Tc₆Bi₃Te₁₀S₉ (space group P1̄), (001)-oriented surface by ML-r²SCAN+rVV10 -> E_vac − E_VBM 4.93 eV
SiPF7 (space group P1), (210) surface by ML-r²SCAN+rVV10 -> specific surface energy 0.11 J/m^2
CsKAgNbS₄ (space group I4̄), temperature: 300 by ML-r²SCAN+rVV10 -> direction-averaged phonon thermal conductivity of the isotopically pure crystal at 300 K from the Boltzmann transport equation with r2SCAN 0.45 W m-1 K-1
Ba15Cd7W7Br2O48 (space group Pna21) by ML-r2SCAN (remark: without LO-TO splitting) -> highest-frequency Γ mode without LO–TO splitting 886 1/cm
ErTi₃Ge₂ (space group P6₃/mmc), (0001)-oriented surface by ML-r2SCAN -> r2SCAN-calculated hydrogen adsorption energy ΔE_H -1.40 eV
non-crystalline 41.8SnO₂–13In₂O₃–27.1GeO₂–18.1SiO₂ (mol%) by ML-r²SCAN+rVV10 (remark: a learned potential made the glass) -> formation energy per atom -1.92 eV atom⁻¹
CoRhBi (space group Cmcm), (010)-oriented surface by ML-r²SCAN+rVV10 -> WF 4.04 eV
Ni (100)/ML PbI₂ junction by ML-r²SCAN+rVV10 -> Wad (unrelaxed) 1.82 J/m^2
AgZnSb (space group F-43m) by ML-r2SCAN -> predicted band-gap energy 0.00 eV
Ta(Rh) alloy at 450 K by ML-r2SCAN -> segregation free energy at grain boundaries (ΔF_seg) -0.62 eV
non-crystalline Al₀.₄₉Si₀.₄Sr₀.₁₁O₀.₉₈₃N₀.₄₄₂ by ML-r2SCAN (remark: a learned potential made the glass) -> formation energy per atom -2.44 eV atom⁻¹
non-crystalline 47SnO₂–32SiO₂–21ZrO₂ (mol%) by ML-r²SCAN+rVV10 (remark: a learned potential made the glass) -> Young's modulus 100 GPa